Machine-learning estimates, not calculations

We ran surrogate r2SCAN+rVV10 on the Pm-3m SrMg(100)/I4_1md NbAs(101) interface and found that its separation work is 2.4 J/m2.

We ran surrogate r2SCAN+rVV10 on the Pm-3m YAg(110)/Fm-3m BaF2(111) interface (remark: this method failed a lab check: work of separation) and found that its separation work is 0.98 J/m2.